Surrogate-model predictions

Crystal & Symmetry & System & Theory & Remark & Result \\
\hline
monoclinic HfO2 & P21/c & Li on Hf's site next to Ta on Hf's site & ML-HSE06 & - & complex binding energy for total charge 0 0.43 eV \\
4H-SiC & - & nearest-neighbor pair of a Pd atom occupying a C site and In in place of one C atom & ML-estimated HSE06 & shallow levels aren't counted & energy of the +2/+1 transition above the valence band top 0.72 eV \\